Mo in Im-3m, dilute Zr solute
functional: ML-r2SCAN meta-GGA
enthalpy of solution from the pure element: -0.18 eV